{"compound": "thorium indium nickel antimonide Th₉InNi₄Sb₂", "space_group": "#225", "method": "ML-r2SCAN meta-GGA", "bulk modulus [GPa]": 82}